ML estimates for possibly hypothetical materials (not first-principles results)

amorphous germanium-tellurium-selenium (25 at.% Ge, 41 at.% Te and 34 at.% Se) by an ML model of a learned potential → dens. 4.73 g/cc
amorphous Ti<sub>15.4</sub>Ge<sub>14.7</sub>Sr<sub>4.9</sub>O<sub>65</sub> by an ML model of a learned potential → dens. 4.02 g/cc
amorphous Ge<sub>30.3</sub>Sr<sub>4.5</sub>O<sub>65.2</sub> by an ML model of a learned potential → dens. 3.53 g/cc
amorphous Si93Ti7 oxynitride with 16% N by an ML model of a learned potential → dens. 2.40 g/cc
amorphous Ge53Si13Te19S15 by an ML model of a learned potential → dens. 4.36 g/cc
amorphous silicon-tellurium-sulfur (28 at.% Si, 17 at.% Te and 55 at.% S) by an ML model of a learned potential → dens. 2.31 g/cc
amorphous Si<sub>22.4</sub>Al<sub>11.4</sub>La<sub>1.8</sub>O<sub>64.5</sub> by an ML model of a learned potential → dens. 2.57 g/cc
amorphous Si64Ti28Sr8 oxide by an ML model of a learned potential → dens. 2.75 g/cc
amorphous As20Sb36Si12Te24S8 by an ML model of a learned potential → dens. 5.12 g/cc
amorphous Si<sub>24.6</sub>La<sub>12.7</sub>O<sub>52.1</sub>N<sub>10.7</sub> by an ML model of a learned potential → dens. 4.00 g/cc
amorphous Al<sub>28.5</sub>Sr<sub>11.3</sub>Si<sub>2.1</sub>O<sub>58.2</sub> by an ML model of a learned potential → dens. 3.31 g/cc
amorphous arsenic-tellurium-selenium (41 at.% As, 37 at.% Te and 22 at.% Se) by an ML model of a learned potential → dens. 4.97 g/cc
amorphous gallium-silicon-sulfur (11 at.% Ga, 18 at.% Si and 71 at.% S) by an ML model of a learned potential → dens. 2.02 g/cc
amorphous Si72Y16Sc12 oxynitride with 23% N by an ML model of a learned potential → dens. 3.11 g/cc
amorphous arsenic-selenium (28 at.% As and 72 at.% Se) by an ML model of a learned potential → dens. 4.21 g/cc
amorphous Ta<sub>18.5</sub>Si<sub>15.1</sub>O<sub>46.5</sub>N<sub>19.9</sub> by an ML model of a learned potential → dens. 5.43 g/cc
amorphous Si<sub>22</sub>Ta<sub>12.4</sub>O<sub>47.3</sub>N<sub>18.4</sub> by an ML model of a learned potential → dens. 4.44 g/cc
amorphous silicon aluminum lanthanum oxynitride (Si0.85Al0.13La0.02O1.194N0.488) by an ML model of a learned potential → dens. 2.68 g/cc
amorphous silicon-antimony-tellurium-selenium (6 at.% Si, 8 at.% Sb, 22 at.% Te and 64 at.% Se) by an ML model of a learned potential → dens. 4.61 g/cc
amorphous Si<sub>28.8</sub>Ti<sub>3.4</sub>La<sub>2.1</sub>O<sub>61.7</sub>N<sub>3.9</sub> by an ML model of a learned potential → dens. 2.54 g/cc
amorphous La<sub>12.4</sub>Al<sub>11.6</sub>Mg<sub>8</sub>Si<sub>8</sub>O<sub>60</sub> by an ML model of a learned potential → dens. 4.13 g/cc
amorphous Ge14Si21Te65 by an ML model of a learned potential → dens. 4.60 g/cc
amorphous La<sub>21.9</sub>Si<sub>15.9</sub>O<sub>57.2</sub>N<sub>5</sub> by an ML model of a learned potential → dens. 4.99 g/cc
amorphous silicon-arsenic-sulfur (6 at.% Si, 35 at.% As and 59 at.% S) by an ML model of a learned potential → dens. 2.75 g/cc
amorphous Ge<sub>21.3</sub>Mg<sub>18.1</sub>O<sub>60.6</sub> by an ML model of a learned potential → dens. 3.46 g/cc
amorphous Si<sub>28.8</sub>Mg<sub>8.2</sub>Ti<sub>1.9</sub>O<sub>44</sub>N<sub>17.1</sub> by an ML model of a learned potential → dens. 2.65 g/cc
amorphous germanium-silicon-antimony-selenium-sulfur (14 at.% Ge, 4 at.% Si, 11 at.% Sb, 29 at.% Se and 42 at.% S) by an ML model of a learned potential → dens. 3.36 g/cc
amorphous Si42Ti35La23 oxynitride with 20% N by an ML model of a learned potential → dens. 4.17 g/cc
amorphous germanium-silicon-selenium (36 at.% Ge, 54 at.% Si and 10 at.% Se) by an ML model of a learned potential → dens. 4.10 g/cc
amorphous Si46V40La14 oxynitride with 19% N by an ML model of a learned potential → dens. 3.79 g/cc
amorphous germanium-arsenic-selenium-sulfur (23 at.% Ge, 7 at.% As, 24 at.% Se and 46 at.% S) by an ML model of a learned potential → dens. 2.97 g/cc
amorphous gallium-arsenic-tellurium-sulfur (16 at.% Ga, 8 at.% As, 59 at.% Te and 17 at.% S) by an ML model of a learned potential → dens. 5.08 g/cc